Machine-learning estimates, not calculations

ML-r²SCAN+rVV10 gives I41/amd Sn(110) on Fm-3m Rh(100) a work of separation of 3.77 J/m². ML-r²SCAN+rVV10 gives Al(111)/SrO(110) (remark: this method failed a lab check: a work of adhesion's change between two substrates) a work of separation of 1.61 J/m². ML-r²SCAN+rVV10 predicts that AgMg(110)/MgGa2O4(001) (remark: this method failed a lab check: a work of adhesion's change between two substrates) has a work of separation of 0.8 J/m². ML-r²SCAN+rVV10 gives a film of trigonal ZrS2(0001) on monoclinic PrCuS2(001) a work of separation of 0.37 J/m².